Machine-learning estimates, not calculations

- 4H-SiC (P63mc), Al on Si's site next to N on C's site: estimated hybrid DFT (HSE06) binding energy (positive if they attract) (Al_Si(-1) + N_C(+1) → Al_Si–N_C(0)) 0.96 eV
- monoclinic HfO2 (P21/c), Br on O's site next to a vacancy of Hf: ML-hybrid DFT (HSE06) binding energy (positive if they attract) (Br_O(+1) + v_Hf(0) → Br_O–v_Hf(+1)) 3.37 eV